C₁₀H₂₁NO₇Zn [#2], neutral V_N defect, at the N-rich extreme
functional: ML-DFT (r2SCAN)
E_f: 2.68 eV

C9H10ClNO3 [Cc]
functional: ML-r²SCAN and r²SCAN+rVV10
ε_inf: 2.83